Estimated by a model fitted to DFT

α-quartz SiO2, Li_i-O_i pair / ML-HSE06 / binding energy in the neutral charge state 4.97 eV
ZnSe (space group F-43m), vacancy-assisted Sn on Zn sites (with V_Zn) carrying total charge -2, zinc-blende / surrogate HSE06 / kinetic barrier to long-range diffusion 1.61 eV